Machine-learning estimates, not calculations

tetragonal W$_{2}$B (211) grown on cubic GeTe (100)
functional: ML-r2SCAN+rVV10
remark: this method failed a lab check: work of separation
work of separation W$_{sep}$: 2.62 J/m²

cubic LaZn (111) grown on cubic Ge (111)
functional: ML-r2SCAN+rVV10
remark: this method failed a lab check: work of separation
work of separation W$_{sep}$: 2.27 J/m²